Machine-learning estimates, not calculations

ML-r2SCAN+rVV10 gives the PrMg2(110) (Fd-3m)/InTe(110) (Fm-3m) interface a work per unit area to separate the interface into two free surfaces of 1.99 J/m^2.
ML-r2SCAN+rVV10 gives Fd-3m Bi2Ir2O7(100) on P4/mmm CuAu(001) a work per unit area to separate the interface into two free surfaces of 1.95 J/m^2.
ML-r2SCAN+rVV10 gives the Pt2Si(100) (I4/mmm)/TlBr(100) (Pm-3m) interface (remark: this method failed a lab check: work of separation) a work per unit area to separate the interface into two free surfaces of 0.61 J/m^2.
ML-r2SCAN+rVV10 predicts that Fm-3m CeO2(111) on R-3m Bi2Te2S(0001) has a work per unit area to separate the interface into two free surfaces of 0.3 J/m^2.
ML-r2SCAN+rVV10 predicts that Fd-3m Si(100) on Pnma AlO2H(100) has a work per unit area to separate the interface into two free surfaces of 0.71 J/m^2.
ML-r2SCAN+rVV10 gives the SiO2(100) (I-42d)/RbErO2(0001) (R-3m) interface a work per unit area to separate the interface into two free surfaces of 0.62 J/m^2.
ML-r2SCAN+rVV10 predicts that Ti(0001) on W-ended WC(0001) (tungsten carbide structure) (remark: this method has passed no lab check, and failed one on pairs that react) has a reversible work per unit area to separate the interface into two free surfaces of 5.27 J/m^2.
ML-r2SCAN+rVV10 gives the Mo2C(010) (Pbcn)/YH2(110) (Fm-3m) interface a work per unit area to separate the interface into two free surfaces of 2.87 J/m^2.
ML-r2SCAN+rVV10 predicts that the Ta(100) (Im-3m)/TiSe(10-10) (P6_3/mmc) interface has a work per unit area to separate the interface into two free surfaces of 2.81 J/m^2.
ML-r2SCAN+rVV10 gives Rh(111)/La-ended La2SiO5(010) (X1 oxyorthosilicate structure) (remark: this method failed a lab check: a work of adhesion's change between two substrates) a reversible work per unit area to separate the interface into two free surfaces of 1.2 J/m^2.
ML-r2SCAN+rVV10 predicts that the VB2(10-12) (P6/mmm)/SrS(100) (Fm-3m) interface (remark: this method failed a lab check: work of separation) has a work per unit area to separate the interface into two free surfaces of 1.39 J/m^2.
ML-r2SCAN+rVV10 predicts that Pm-3m NiAl(110) on I4/m Ti4O5(100) has a work per unit area to separate the interface into two free surfaces of 2.37 J/m^2.
ML-r2SCAN+rVV10 gives the WN(0001) (P-6m2)/GeO2(10-11) (P3_121) interface (remark: this method failed a lab check: work of separation) a work per unit area to separate the interface into two free surfaces of 2.7 J/m^2.
ML-r2SCAN+rVV10 gives I4/mmm Bi2O2Te(103) on F-43m SiGe(110) a work per unit area to separate the interface into two free surfaces of 1.42 J/m^2.
ML-r2SCAN+rVV10 gives the Mg(0001) (P6_3/mmc)/NbSi2(10-10) (P6_222) interface a work per unit area to separate the interface into two free surfaces of 1.9 J/m^2.
ML-r2SCAN+rVV10 gives Rh(111)/MgB-ended MgB2(10−14) (aluminium diboride structure) (remark: this method has passed no lab check, and failed one on pairs that react) a reversible work per unit area to separate the interface into two free surfaces of 3.85 J/m^2.